Output of a DFT surrogate for possibly hypothetical materials (not first-principles results):

ML-r2SCAN with HSE06 band edges run on Hf2Au–silicon(111) interface, with Ca segregated at the interface (remark: this method failed a lab check) finished: E_c − E_F at the interface = 0.32 eV
ML-r2SCAN with HSE06 band edges run on vanadium dihydride–beryllium telluride (110) interface (remark: this method failed a lab check) finished: E_c − E_F at the interface = 1.62 eV
ML-r2SCAN with HSE06 band edges run on BeCu–AlGaN2(0001) interface (remark: this method failed a lab check) finished: E_c − E_F at the interface = 1.21 eV
ML-r2SCAN with HSE06 band edges run on Hf2Si on InAlAs2(110) (remark: this method failed a lab check) finished: E_c − E_F at the interface = 0.42 eV
ML-r2SCAN with HSE06 band edges run on Be on SiGe(110) (remark: this method failed a lab check) finished: E_c − E_F at the interface = 0.52 eV
ML-r2SCAN with HSE06 band edges run on La2Ni3–diamond(110) interface (remark: this method failed a lab check) finished: E_c − E_F at the interface = 4.11 eV
ML-r2SCAN with HSE06 band edges run on Ti2Ga–zinc oxide (10-10) interface (remark: this method failed a lab check) finished: E_c − E_F at the interface = -0.28 eV
ML-r2SCAN with HSE06 band edges run on nickel germanide–AlGaN2(0001) interface (remark: this method failed a lab check) finished: E_c − E_F at the interface = 1.97 eV
ML-r2SCAN with HSE06 band edges run on ruthenium diboride–4H-SiC(0001) interface (remark: this method failed a lab check) finished: E_c − E_F at the interface = 1.57 eV
ML-r2SCAN with HSE06 band edges run on Ca2In–β-Ga2O3(100) interface (remark: this method failed a lab check) finished: E_c − E_F at the interface = 0.14 eV
ML-r2SCAN with HSE06 band edges run on palladium antimonide–β-Ga2O3(-201) interface (remark: this method failed a lab check) finished: E_c − E_F at the interface = 1.05 eV
ML-r2SCAN with HSE06 band edges run on ZrOs2–indium arsenide (001) interface (remark: this method failed a lab check) finished: E_c − E_F at the interface = -0.41 eV
ML-r2SCAN with HSE06 band edges run on gadolinium hexaboride–cadmium sulfide (0001) interface (remark: this method failed a lab check; 4f levels left out) finished: E_c − E_F at the interface = -0.27 eV
ML-r2SCAN with HSE06 band edges run on Pd5In3–zinc oxide (000-1) interface (remark: this method failed a lab check) finished: E_c − E_F at the interface = 0.44 eV
ML-r2SCAN with HSE06 band edges run on RhSi on SiGe(110) (remark: this method failed a lab check) finished: E_c − E_F at the interface = 0.79 eV
ML-r2SCAN with HSE06 band edges run on Pt3Sn on 4H-SiC(000-1) (remark: this method failed a lab check) finished: E_c − E_F at the interface = 0.96 eV
ML-r2SCAN with HSE06 band edges run on copper monotelluride–silicon(110) interface (remark: this method failed a lab check) finished: E_c − E_F at the interface = 0.48 eV
ML-r2SCAN with HSE06 band edges run on YZn12–InGaP2(001) interface (remark: this method failed a lab check) finished: E_c − E_F at the interface = 0.67 eV
ML-r2SCAN with HSE06 band edges run on ScNiSi–zinc oxide (10-10) interface (remark: this method failed a lab check) finished: E_c − E_F at the interface = -0.21 eV
ML-r2SCAN with HSE06 band edges run on Ni3Sn4–germanium(111) interface (remark: this method failed a lab check) finished: E_c − E_F at the interface = 0.67 eV
ML-r2SCAN with HSE06 band edges run on CaAu5 on β-Ga2O3(100) (remark: this method failed a lab check) finished: E_c − E_F at the interface = 0.33 eV
ML-r2SCAN with HSE06 band edges run on Ti2Ga on c-BN(001) (remark: this method failed a lab check) finished: E_c − E_F at the interface = 2.94 eV
ML-r2SCAN with HSE06 band edges run on ScZn–silicon(001) interface (remark: this method failed a lab check) finished: E_c − E_F at the interface = 0.09 eV
ML-r2SCAN with HSE06 band edges run on pentavanadium trisilicide–InGaP2(001) interface (remark: this method failed a lab check) finished: E_c − E_F at the interface = 0.79 eV
ML-r2SCAN with HSE06 band edges run on V3B2–gallium nitride (10-10) interface (remark: this method failed a lab check) finished: E_c − E_F at the interface = 0.81 eV
ML-r2SCAN with HSE06 band edges run on HfGe2 on Si(001), with segregated Ir (remark: this method failed a lab check) finished: E_c − E_F at the interface = 0.35 eV
ML-r2SCAN with HSE06 band edges run on YPt3–gallium nitride (10-10) interface (remark: this method failed a lab check) finished: E_c − E_F at the interface = 1.18 eV
ML-r2SCAN with HSE06 band edges run on W5Si3 on ZnO(000-1) (remark: this method failed a lab check) finished: E_c − E_F at the interface = -0.05 eV
ML-r2SCAN with HSE06 band edges run on ZrIr3–cadmium telluride (001) interface (remark: this method failed a lab check) finished: E_c − E_F at the interface = 0.54 eV
ML-r2SCAN with HSE06 band edges run on Nb3Te–aluminum nitride (10-10) interface (remark: this method failed a lab check) finished: E_c − E_F at the interface = 2.54 eV
ML-r2SCAN with HSE06 band edges run on PdIn–germanium(110) interface (remark: this method failed a lab check) finished: E_c − E_F at the interface = 0.62 eV
ML-r2SCAN with HSE06 band edges run on ErPt2–gallium arsenide (110) interface (remark: this method failed a lab check; 4f levels left out) finished: E_c − E_F at the interface = 0.58 eV